Machine-learning estimates for possibly hypothetical materials (not calculations):

With ML-r2SCAN meta-GGA, we obtain for intermetallic SrGa2Zn2Al2 (R-3m, no. 166) a lightness (L*) of 85.6.
With ML-r2SCAN meta-GGA, we obtain for YNi2Si2 (yttrium nickel silicide) (I4/mmm, no. 139) a lightness (L*) of 69.3.
Calculations on intermetallic Zr2Ir3Al (P6_3/mmc, no. 194) with ML-r2SCAN meta-GGA yield a lightness (L*) of 79.3.
With ML-r2SCAN meta-GGA, we obtain for Ba5Ag2Ge4Rh3 (P4/mmm) a lightness (L*) of 70.8.